Predictions of a model fitted to DFT (not simulated directly):

RbKGa2F8 (I-4) was studied in ML-hybrid DFT (HSE06), where its predicted minimum direct band gap with spin-orbit coupling equals 8.07 eV.
Within ML-hybrid DFT (HSE06), orthorhombic Li$_3$ZrSbF$_{12}$ (Pbcm, no. 57) is found to have a predicted minimum direct band gap with spin-orbit coupling of 7.39 eV.
monoclinic C$_{14}$H$_{16}$N$_2$ (P2$_1$/c, no. 14) was studied in ML-hybrid DFT (HSE06), where its predicted minimum direct band gap with spin-orbit coupling equals 4.22 eV.
Within ML-GW (G0W0 from r²SCAN), monoclinic W$_2$SeS$_3$ (Pm, no. 6) is found to have a predicted minimum direct band gap with spin-orbit coupling of 1.84 eV.
rhombohedral AgGaSiO$_4$ (R3c, no. 161) was studied in ML-DFT (r2SCAN), where its predicted minimum direct band gap with spin-orbit coupling equals 2.71 eV.
Within ML-hybrid DFT (HSE06), cubic NaK$_2$BiSe$_3$ (P2$_1$3, no. 198) is found to have a predicted minimum direct band gap with spin-orbit coupling of 2.48 eV.
tetragonal Fr$_2$RbReO$_4$ (I$\bar{4}$, no. 82) was studied in ML-hybrid DFT (HSE06), where its predicted minimum direct band gap with spin-orbit coupling equals 3.06 eV.
Ca2CdPoO6 (Fm-3m) was studied in ML-hybrid DFT (HSE06), where its predicted minimum direct band gap with spin-orbit coupling equals 1.95 eV.
Sr3LaCoO6 (R-3c) was studied in ML-hybrid DFT (HSE06), where its predicted minimum direct band gap with spin-orbit coupling equals 4.05 eV.
Within ML-DFT (r2SCAN), hexagonal tellurium(VI) oxide (P6/mmm, no. 191) is found to have a predicted minimum direct band gap with spin-orbit coupling of 1.52 eV.
γ-aluminum trihydride was studied in ML-hybrid DFT (HSE06), where its predicted minimum direct band gap with spin-orbit coupling equals 4.49 eV.
monoclinic BiAlGeO$_5$ (C2/c, no. 15) was studied in ML-hybrid DFT (HSE06), where its predicted minimum direct band gap with spin-orbit coupling equals 3.52 eV.